{"compound": "MAX-phase Ti2GaN(0001)/rock-salt CdO(100) junction, lattice match 2", "method": "ML-r2SCAN+rVV10", "remark": "this method failed a lab check", "work of separation per unit area [J/m²]": 4.01}
{"compound": "tetragonal CuAu(101)/orthorhombic MgGeN2(010) junction", "method": "ML-r2SCAN+rVV10", "remark": "this method failed a lab check", "work of separation per unit area [J/m²]": 1.66}
{"compound": "Im-3m W(110) on I4/mmm Bi2O2Se(103)", "method": "ML-r2SCAN+rVV10", "remark": "this method failed a lab check", "work of separation per unit area [J/m²]": 2.53}
{"compound": "P63/mmc Ru(10-10) on C2/m NiPS3(001)", "method": "ML-r2SCAN+rVV10", "remark": "this method failed a lab check", "work of separation per unit area [J/m²]": 2.02}
{"compound": "Fm-3m Ar(100) on P63/mmc Lu(0001)", "method": "ML-r2SCAN+rVV10", "remark": "this method failed a lab check", "work of separation per unit area [J/m²]": 0.30}
{"compound": "orthorhombic PtSi(100)/orthorhombic SrSi6N8(010) junction", "method": "ML-r2SCAN+rVV10", "remark": "this method failed a lab check", "work of separation per unit area [J/m²]": 2.36}
{"compound": "monoclinic Cu2GeS3(010)/fcc Cu(100) junction, lattice match 2", "method": "ML-r2SCAN+rVV10", "remark": "this method failed a lab check", "work of separation per unit area [J/m²]": 1.75}
{"compound": "P63/mmc Hf3Al3C5(0001) on P4/mmm BaNb4O6(100)", "method": "ML-r2SCAN+rVV10", "remark": "this method failed a lab check", "work of separation per unit area [J/m²]": 2.95}
{"compound": "P63/mmc RhTe(10-10) on P-43m Cu3VSe4(110)", "method": "ML-r2SCAN+rVV10", "remark": "this method failed a lab check", "work of separation per unit area [J/m²]": 0.64}
{"compound": "bcc Mo(110)/monoclinic Cu2SiS3(010) junction", "method": "ML-r2SCAN+rVV10", "remark": "this method failed a lab check", "work of separation per unit area [J/m²]": 2.75}
{"compound": "Fm-3m La(111) on Pca21 ZrO2(100)", "method": "ML-r2SCAN+rVV10", "remark": "this method failed a lab check", "work of separation per unit area [J/m²]": 2.04}
{"compound": "trigonal MgAl2C2(10-11)/LiLuS2(10-14) (R-3m) junction", "method": "ML-r2SCAN+rVV10", "remark": "this method failed a lab check", "work of separation per unit area [J/m²]": 1.05}
{"compound": "hexagonal SrP(10-10)/tetragonal SnO2(100) junction, lattice match 2", "method": "ML-r2SCAN+rVV10", "remark": "this method failed a lab check", "work of separation per unit area [J/m²]": 1.81}
{"compound": "cubic VN(100)/trigonal Er2O2Se(0001) junction", "method": "ML-r2SCAN+rVV10", "remark": "this method failed a lab check", "work of separation per unit area [J/m²]": 1.36}
{"compound": "hexagonal WSe2(0001)/orthorhombic SrSn(010) junction", "method": "ML-r2SCAN+rVV10", "remark": "this method failed a lab check", "work of separation per unit area [J/m²]": 0.69}
{"compound": "P-6m2 GaSe(0001) on Pnma SrH2(100)", "method": "ML-r2SCAN+rVV10", "remark": "this method failed a lab check", "work of separation per unit area [J/m²]": 0.23}